Product: intermetallic BaTaNb
ML-estimated shear modulus G: 21 gigapascals
Product: HfMo2Si2
ML-estimated shear modulus G: 120 gigapascals
Product: MgCu2SbO12
ML-estimated shear modulus G: 18 gigapascals
Product: Ag0.9Ge0.1
ML-estimated shear modulus G: 17 gigapascals
Product: LiMgF$_3$ (lithium magnesium fluoride)
ML-estimated shear modulus G: 47 gigapascals